ML estimates for materials that may not exist (not first-principles results):

When triclinic Ca4ZrTi3Si4O20 [P-1, #2] is calculated with ML-PBE0, the static permittivity is 26.5.

We ran ML-r2SCAN on tetragonal Ti3Ni4Bi2Sb2 [I-42m, #121] and found that its static permittivity is 27.0.

When orthorhombic HfTiGeO6 [Pna21, #33] is calculated with ML-r2SCAN, the static permittivity is 26.4.

When Pr2Sn2O7 [Fd-3m] is calculated with ML-r2SCAN, the static permittivity is 16.2.